Rough figures, taken from calculations and perturbed at random

compound, space group, system, theory, remark, result
monoclinic HfO2, -, interstitial Cu beside Ba substituting for Hf, approximate HSE06, -, distance of the +1/0 level below the conduction band 4.84 eV
alpha-Al2O3, -, Hf substituting for Al paired with an Al vacancy, approximate HSE06, -, 0/-1 thermodynamic level below the CBM 7.2 eV
monoclinic ZrO2, -, Ga_Zr substitution paired with a silicon atom occupying a zirconium site, approximate HSE06, some electrons of Ga_Zr–Si_Zr(-3) may be the host's own; the host may rearrange around Ga_Zr–Si_Zr(-3), -1/-3 transition level relative to the CBM (downward) -0.07 eV
wurtzite GaN, P63mc, complex of C in place of one Ga atom and a V_N vacancy, approximate HSE06, C_Ga–v_N can rearrange into a lower defect, charge transition level (+4/+2) below the conduction band minimum 2.58 eV